ML estimates (not first-principles results).

Q: What does ML-HSE06 with spin-orbit coupling give for Ni2In2Te3Se (space group P1)?
A: The predicted band gap E_g is 0.38 eV.

Q: What does ML-DFT-HSE06 give for SrLaSbS4 (space group Pnma)?
A: The predicted band gap E_g is 2.12 eV.

Q: What does ML-DFT-HSE06 give for Bi2Se5 (space group Cc)?
A: The predicted band gap E_g is 1.12 eV.

Q: What does ML-DFT-HSE06 give for PuPdH6 (space group R-3m)?
A: The predicted band gap E_g is 0.00 eV.

Q: What does ML-HSE06+D3 give for CoTe2Pt (space group C2/c)?
A: The predicted band gap E_g is 0.00 eV.

Task: estimate the ML-DFT-HSE06 result for Ca3Y8ZrO16 (space group Cm).
Answer: predicted band gap E_g 0.98 eV

Q: What does ML-DFT-HSE06 give for Nb7W16SbO64 (space group R3)?
A: The predicted band gap E_g is 1.28 eV.

Q: What does ML-DFT-HSE06 give for CaCo2SiC (space group Cmcm)?
A: The predicted band gap E_g is 0.00 eV.

Task: estimate the ML-DFT-HSE06 result for C6H12PN3 (space group R3m).
Answer: predicted band gap E_g 4.96 eV

Q: What does ML-DFT-HSE06 give for C28H28MnP6O12 (space group P-1)?
A: The predicted band gap E_g is 3.77 eV.

Task: estimate the ML-DFT-HSE06 result for GeAs2S5 (space group Pba2).
Answer: predicted band gap E_g 2.58 eV

Q: What does ML-DFT-HSE06 give for K3Ca2PuO6 (space group C2/m)?
A: The predicted band gap E_g is 3.25 eV.

Q: What does ML-DFT-HSE06 give for YAgP2Se6 (space group P-31c)?
A: The predicted band gap E_g is 2.56 eV.

Task: estimate the ML-DFT-HSE06 result for ScAl2P2 (space group P2/m).
Answer: predicted band gap E_g 0.00 eV

Task: estimate the ML-DFT-HSE06 result for NaAlVO4F (space group P21/m).
Answer: predicted band gap E_g 4.64 eV

Task: estimate the ML-DFT-HSE06 result for AuGe3N (space group Cc).
Answer: predicted band gap E_g 0.00 eV